Estimated by a model fitted to DFT

CaF2(111) on a SrUO4(01-12) substrate; estimated r²SCAN+rVV10; separation work: 1.1 J m-2
W2C(101) on a PdHg(110) substrate; estimated r²SCAN+rVV10; separation work: 2.9 J m-2
Li(110) on a NbGe2(0001) substrate; estimated r²SCAN+rVV10; separation work: 2 J m-2
SiTe2(0001) on a Sb2Te3(0001) substrate; estimated r²SCAN+rVV10 (remark: this method failed a lab check: work of separation); separation work: 0.3 J m-2
interface between Au(001) and wurtzite-structured ZnO(10−10); estimated r²SCAN+rVV10 (remark: this method failed a lab check: a work of adhesion's change between two substrates); ideal work of separation (W_sep): 1.3 J m-2
interface between Zn(0001) and delafossite-structured PdCoO2(01−12); estimated r²SCAN+rVV10 (remark: this method has passed no lab check, and failed one on pairs that react); ideal work of separation (W_sep): 1.4 J m-2
WC(10-11) on a Rh(111) substrate; estimated r²SCAN+rVV10; separation work: 5 J m-2
Nb3Sn(100) on a SrZnF4(001) substrate; estimated r²SCAN+rVV10 (remark: this method failed a lab check: work of separation); separation work: 1.3 J m-2
Nb3S4(10-10) on a SrGa4O7(001) substrate; estimated r²SCAN+rVV10 (remark: this method failed a lab check: work of separation); separation work: 1.5 J m-2
PtSi(101) on a hexagonal CdS(10-10) substrate; estimated r²SCAN+rVV10 (remark: this method failed a lab check: work of separation); separation work: 1.1 J m-2
ErAuSn(110) on a Na2O(110) substrate; estimated r²SCAN+rVV10; separation work: 1.6 J m-2
P63/mmc Ta3AlC2(0001) on Pm-3m Ba3SnO(100); estimated r²SCAN+rVV10; separation work: 2 J m-2
NiPS3(001) on a DyCl3(021) substrate; estimated r²SCAN+rVV10; separation work: 0.2 J m-2
Pm-3m PdCu3(100) on Pa-3 PtP2(100); estimated r²SCAN+rVV10 (remark: this method failed a lab check: work of separation); separation work: 2.9 J m-2
Cr(110) on a ZnTe(111)B substrate; estimated r²SCAN+rVV10 (remark: this method failed a lab check: work of separation); separation work: 1.7 J m-2
Ag3AsS4(010) on a Cu2CdGeS4(010) substrate; estimated r²SCAN+rVV10; separation work: 0.7 J m-2
FeNi(001) on a Ti5Si3(0001) substrate; estimated r²SCAN+rVV10; separation work: 3.9 J m-2
Pm-3m BaMoO3(100) on Fm-3m KCl(100); estimated r²SCAN+rVV10 (remark: this method failed a lab check: work of separation); separation work: 0.5 J m-2
interface between CuPd(110) and aluminium diboride-structured ScB2(10−11); estimated r²SCAN+rVV10 (remark: this method has passed no lab check, and failed one on pairs that react); ideal work of separation (W_sep): 3.4 J m-2
Rh(100) on a LaRhO3(110) substrate; estimated r²SCAN+rVV10 (remark: this method failed a lab check: work of separation); separation work: 2.4 J m-2
Pbam Ti9Se2(010) on I4/mmm TiGa3(001); estimated r²SCAN+rVV10; separation work: 2.4 J m-2
LuIr2(100) on a cubic CuI(100) substrate; estimated r²SCAN+rVV10 (remark: this method failed a lab check: work of separation); separation work: 1.6 J m-2
interface between Pt(111) and ruthenium diboride-structured OsB2(210); estimated r²SCAN+rVV10 (remark: this method has passed no lab check, and failed one on pairs that react); ideal work of separation (W_sep): 3.9 J m-2
P4/mmm NbRu(110) on Pnnm CaCl2(110); estimated r²SCAN+rVV10 (remark: this method failed a lab check: work of separation); separation work: 0.8 J m-2
interface between Ta(110) and rutile-structured SnO2(100); estimated r²SCAN+rVV10 (remark: this method failed a lab check: a work of adhesion's change between two substrates); ideal work of separation (W_sep): 4.6 J m-2
KMgF3(100) on a PbI2(0001) [4H polytype] substrate; estimated r²SCAN+rVV10; separation work: 0.2 J m-2
interface between Y(0001) and TiAl-terminated antiperovskite-structured Ti3AlN(001); estimated r²SCAN+rVV10 (remark: this method has passed no lab check, and failed one on pairs that react); ideal work of separation (W_sep): 2.5 J m-2
MoSi2(001) on a Na3OCl(110) substrate; estimated r²SCAN+rVV10 (remark: this method failed a lab check: work of separation); separation work: 0.7 J m-2
Fm-3m K2PdCl6(110) on F-43m GaP(110); estimated r²SCAN+rVV10; separation work: 0.7 J m-2
Cmcm ZrGe2(010) on Fm-3m Au(110); estimated r²SCAN+rVV10; separation work: 2.4 J m-2
interface between CuAu(101) and orthorhombic perovskite-structured YAlO3(001); estimated r²SCAN+rVV10 (remark: this method failed a lab check: a work of adhesion's change between two substrates); ideal work of separation (W_sep): 1.2 J m-2
tetragonal MoO2(100) on a TaAs(103) substrate; estimated r²SCAN+rVV10; separation work: 0.8 J m-2